Machine-learning estimates, not calculations

Within estimated r²SCAN+rVV10, monoclinic Sr₂Ru₃O₁₀(101̄) on rhombohedral LiCoO₂(101̄4) (remark: this method failed a lab check: work of separation) is found to have a work of separation per unit area of 1.8 J/m^2.